1. InFeRaO4 (space group Pca21, no. 29): ML-DFT-HSE06 magnetic moment per atom 0.00 Bohr magnetons per atom
2. Nd (0001) [P63/mmc]/WS2 (0001) [P63/mmc] stack: ML-r2SCAN+rVV10 shortest film–substrate distance 2.8 Å
3. Ru6NbTa9Hf17 (space group P42/nmc, no. 137): ML-DFT-r2SCAN width of the hyperbolic region 0.00 eV
4. SrTlNaCl6 (space group P-31c, no. 163): ML-r2SCAN+rVV10 spin-orbit-corrected formation energy per atom -1.8 eV/atom
5. Sr2ZnMnO2Te2 (space group P3m1): ML-DFT-r2SCAN atomic volume 24 Å³ per atom
6. YbRbBr3 (space group Pm-3m, no. 221): ML-r2SCAN+rVV10 shifted to the HSE06 gap maximum theoretical PV efficiency for a 0.5-micrometer-thick absorber (direct absorption only) 3 %
7. RuAuGe2 (space group R-3m): ML-DFT-r2SCAN imaginary dielectric function ε2 (interband only) at 0.75 eV 15
8. Ba2CAsN (space group P21/m): ML-r2SCAN+rVV10 shifted to the HSE06 gap long-wavelength Δn 0.6